Surrogate-model predictions

Task: estimate the ML-r²SCAN+rVV10 result for MnGa(001) grown on K2PtCl6(100) (remark: this method failed a lab check: work of separation).
Answer: work of separation (WoS) 0.7 J/m^2

Q: What does ML-r²SCAN+rVV10 give for Pa-3 RuSe2(100) on Pm-3m BaSnO3(100)?
A: The work of separation (WoS) is 0.8 J/m^2.

Q: What does ML-r²SCAN+rVV10 give for the Mg(0001)/Ga-ended Ti2GaC(0001) interface (remark: this method has passed no lab check, and failed one on pairs that react)?
A: The interfacial cleavage energy is 1.8 J/m^2.

Task: estimate the ML-r²SCAN+rVV10 result for ScPt3(110) grown on ScSi(010).
Answer: work of separation (WoS) 4.9 J/m^2

Q: What does ML-r²SCAN+rVV10 give for FeAl6(001) grown on Ag3PS4(010) (remark: this method failed a lab check: work of separation)?
A: The work of separation (WoS) is 1.7 J/m^2.

Task: estimate the ML-r²SCAN+rVV10 result for BaWO4(001) grown on CaHBr(001).
Answer: work of separation (WoS) 0.4 J/m^2

Task: estimate the ML-r²SCAN+rVV10 result for the Sn(100)/TaB(111) interface (remark: this method has passed no lab check, and failed one on pairs that react).
Answer: interfacial cleavage energy 2.3 J/m^2

Q: What does ML-r²SCAN+rVV10 give for ZrTe2(0001) grown on CoGe2(111)?
A: The work of separation (WoS) is 0.5 J/m^2.

Task: estimate the ML-r²SCAN+rVV10 result for Er(10-10) grown on NdTe(100).
Answer: work of separation (WoS) 1.5 J/m^2

Task: estimate the ML-r²SCAN+rVV10 result for BaAg5(10-10) grown on ScSb(100).
Answer: work of separation (WoS) 1.1 J/m^2

Q: What does ML-r²SCAN+rVV10 give for NdPt2(100) grown on ScB2(11-20)?
A: The work of separation (WoS) is 3.6 J/m^2.

Task: estimate the ML-r²SCAN+rVV10 result for ThRh3(110) grown on Nb5Ge3(110).
Answer: work of separation (WoS) 4.8 J/m^2